Estimates for ideal, clean interfaces

We ran estimated r2SCAN+rVV10 on P-3m1 PtS2(0001) on P63mc AlN(0001)A and found that its interface separation energy is 1.5 J m-2.
We ran estimated r2SCAN+rVV10 on P6_3mc ZnS(10-10) [4H polytype] deposited on P4_2/mnm MgH2(110) and found that its interface separation energy is 0.6 J m-2.